- Cd₂ZnTe₃ in Cc, monoclinic: ML-r2SCAN meta-GGA max. e31,f (clamped film) 0.06 C/m2
- Ba3Ra2Sr3Mn8O24 in P-6m2: ML-r²SCAN+U and HSE06 max. e31,f (clamped film) 0.20 C/m2
- Gd₂Ag₂O₂TeSe in P4mm, tetragonal: ML-r2SCAN meta-GGA max. e31,f (clamped film) 0.16 C/m2
- BaSr₂Ga₆O₁₂ in P-6, hexagonal: ML-r2SCAN meta-GGA max. e31,f (clamped film) 0.36 C/m2
- Ca2AsSbO7 in Cm: ML-r2SCAN meta-GGA max. e31,f (clamped film) 0.7 C/m2
- Mg7Br2F12 in P-6: ML-r2SCAN meta-GGA max. e31,f (clamped film) 0.34 C/m2
- Ca₄Ga₆O₁₃ in P-42m, tetragonal: ML-r2SCAN meta-GGA max. e31,f (clamped film) 0.32 C/m2
- Be₂ZnSi₂As₄P₂ in Pna2₁, orthorhombic: ML-r2SCAN meta-GGA max. e31,f (clamped film) 0.12 C/m2
- BaLaCaNbO₆ in P1, triclinic: ML-r2SCAN meta-GGA max. e31,f (clamped film) 0.7 C/m2
- ordered Ba₀.₅Ca₁.₅MnO₄ in P4mm, tetragonal: ML-r²SCAN+U and HSE06 max. e31,f (clamped film) 0.29 C/m2
- AgGaI₄ in I-4, tetragonal: ML-r²SCAN+rVV10 and r²SCAN max. e31,f (clamped film) 0.10 C/m2
- TaMo₂O₈ in Cm, monoclinic: ML-r²SCAN+U and HSE06 max. e31,f (clamped film) 0.7 C/m2
- AsO₂ in C2, monoclinic: ML-r²SCAN+rVV10 and r²SCAN max. e31,f (clamped film) 0.6 C/m2
- AgYGeS₄ in P2₁, monoclinic: ML-r²SCAN+rVV10 and r²SCAN max. e31,f (clamped film) 0.29 C/m2
- Sr₄Ac₃LaP₄S₄ in P1, triclinic: ML-r²SCAN+rVV10 and r²SCAN max. e31,f (clamped film) 0.14 C/m2
- Mg₂Al₄Sn₃Te₂Se₄ in C2, monoclinic: ML-r²SCAN+rVV10 and r²SCAN max. e31,f (clamped film) 0.22 C/m2